Surrogate-model predictions

We ran estimated r2SCAN+rVV10 on tetragonal Pd₄Se(110) on a monoclinic Nb₂Se(100) substrate and found that its work of separation (WoS) is 2.74 J m-2. We ran estimated r2SCAN+rVV10 on zinc-blende silver iodide (110) on an α-CaF₂(111) substrate and found that its work of separation (WoS) is 0.17 J m-2.